crystal & system & functional & ΔH$_{sol}$ (elemental solute reference) [eV] \\
\hline
β-tungsten & dilute Te solute & ML-DFT (r2SCAN) & 3.0 \\